# Machine-learning estimates for materials that may not exist (not simulated directly)

[ML-DFT (r2SCAN)] BaNiAs (Pnma): intrinsic resistivity at 300 K = 127 uOhm cm
[ML-HSE06 + spin-orbit coupling] In0.6875Al0.3125As/In0.0625Al0.9375As0.5Sb0.5 on InP(001) (remark: this method failed a lab check): electron barrier from the first layer into the second layer = 0.7 eV